ordered Cs0.5Rb0.5O in P-62m, rubidium self-interstitial (Rb_i) by ML-r2SCAN with HSE06 band edges (remark: further charges may be stable) → charge-state transition level (1+/0) referenced to the VBM 2.82 eV
WSr3O6 in R-3, yttrium-on-strontium substitution (Y_Sr) by ML-r2SCAN with HSE06 band edges (remark: further charges may be stable) → charge-state transition level (1+/0) referenced to the VBM 3.84 eV
GeO2 in I-42d, oxygen on the germanium site (O_Ge) by ML-r2SCAN with HSE06 band edges (remark: further charges may be stable) → charge-state transition level (1+/0) referenced to the VBM 2.15 eV
HgCu2GeSeS3 in Cm, lanthanum-on-mercury substitution (La_Hg) by ML-r2SCAN with HSE06 band edges (remark: further charges may be stable) → charge-state transition level (1+/0) referenced to the VBM 0.92 eV